Task: estimate the ML-HSE06 result for a potassium-for-barium substitution (KBa) in MgBa4S5 [I-4m2] (remark: further charges may be stable).
Answer: donor level (0/+) above E_v 0.25 eV

Task: estimate the ML-HSE06 result for a fluorine-for-oxygen substitution (FO) in TbBi2O4At [P4/mmm] (remark: further charges may be stable; 4f levels left out).
Answer: donor level (0/+) above E_v 1.50 eV

Q: What does ML-DD-RSH-CAM give for a sulfur-on-magnesium antisite (SMg) in Cd4MgS5 [R3m] (remark: further charges may be stable)?
A: The donor level (0/+) above E_v is 1.16 eV.

Q: What does ML-HSE06 give for an indium-for-cadmium substitution (InCd) in AgCd2AlSe4 [I-42m] (remark: further charges may be stable)?
A: The donor level (0/+) above E_v is 1.85 eV.

Task: estimate the ML-DD-RSH-CAM result for a silicon-for-gallium substitution (SiGa) in Ga3AlN4 [P-43m] (remark: further charges may be stable).
Answer: donor level (0/+) above E_v 4.15 eV

Task: estimate the ML-HSE06 result for the nitrogen self-interstitial (N_i) in Ga2ScN3 [Imm2] (remark: further charges may be stable).
Answer: donor level (0/+) above E_v 1.50 eV

Task: estimate the ML-r2SCAN+rVV10 with HSE06 band edges result for interstitial Y in YOCl [Pmmn] (remark: further charges may be stable).
Answer: donor level (0/+) above E_v 5.70 eV

Task: estimate the ML-HSE06 result for Br on Te's site in Cd4Te3S [Pmn21] (remark: further charges may be stable).
Answer: donor level (0/+) above E_v 1.59 eV

Q: What does ML-HSE06 give for a lanthanum-for-lead substitution (LaPb) in Li8PbO6 [R-3] (remark: further charges may be stable)?
A: The donor level (0/+) above E_v is 0.49 eV.

Q: What does ML-r2SCAN+rVV10 with HSE06 band edges give for a potassium-on-sodium antisite (KNa) in K6Na3InSb4 [P6_3/mmc] (remark: further charges may be stable)?
A: The donor level (0/+) above E_v is 0.08 eV.

Task: estimate the ML-HSE06 result for an iron-for-lithium substitution (FeLi) in TlLiTe [Pnma] (remark: further charges may be stable).
Answer: donor level (0/+) above E_v 1.11 eV

Task: estimate the ML-r2SCAN with HSE06 band edges result for a fluorine-for-tellurium substitution (FTe) in LiGaTe2 [Pna2_1] (remark: further charges may be stable).
Answer: donor level (0/+) above E_v 1.05 eV

Q: What does ML-HSE06 give for the yttrium self-interstitial (Y_i) in YDy2N3 [P-3m1] (remark: further charges may be stable; 4f levels left out)?
A: The donor level (0/+) above E_v is 0.94 eV.

Task: estimate the ML-HSE06 result for an interstitial hydrogen atom (H_i) in GaTi2Nb3O13 [P2/m] (remark: further charges may be stable).
Answer: donor level (0/+) above E_v 3.65 eV

Task: estimate the ML-r2SCAN+rVV10 with HSE06 band edges result for a zirconium-for-scandium substitution (ZrSc) in ScInS3 [Cmc2_1] (remark: further charges may be stable).
Answer: donor level (0/+) above E_v 1.98 eV

Task: estimate the ML-HSE06 result for a scandium-for-cadmium substitution (ScCd) in rock-salt CdO (remark: further charges may be stable).
Answer: donor level (0/+) above E_v 0.97 eV

Task: estimate the ML-DD-RSH-CAM result for an aluminum-for-zinc substitution (AlZn) in HgZn3Se4 [Pmn2_1] (remark: further charges may be stable).
Answer: donor level (0/+) above E_v 2.19 eV

Task: estimate the ML-r2SCAN with HSE06 band edges result for a carbon-for-oxygen substitution (C_O) in MgV2O6 [Pbcn] (remark: further charges may be stable).
Answer: donor level (0/+) above E_v 2.72 eV

Task: estimate the ML-DD-RSH-CAM result for interstitial Cl in LiSrCl3 [Pnna] (remark: further charges may be stable).
Answer: donor level (0/+) above E_v 3.04 eV

Q: What does ML-r2SCAN+rVV10 with HSE06 band edges give for interstitial S in Ca7Tl2Se5S3 [P3m1] (remark: further charges may be stable)?
A: The donor level (0/+) above E_v is 0.01 eV.

Q: What does ML-HSE06 give for an interstitial yttrium atom (Y_i) in B4C [R-3m] (remark: further charges may be stable)?
A: The donor level (0/+) above E_v is 2.33 eV.

Task: estimate the ML-HSE06 result for a chlorine-for-oxygen substitution (ClO) in Cd3SiO5 [P4/nmm] (remark: further charges may be stable).
Answer: donor level (0/+) above E_v 2.51 eV

Task: estimate the ML-HSE06 result for Pd on Sn's site in Ag2HgSnTe3S [Cm] (remark: further charges may be stable).
Answer: donor level (0/+) above E_v 0.11 eV

Task: estimate the ML-DD-RSH-CAM result for a missing nitrogen atom (VN) in Ca3NpN4 [I4/mmm] (remark: further charges may be stable).
Answer: donor level (0/+) above E_v 2.09 eV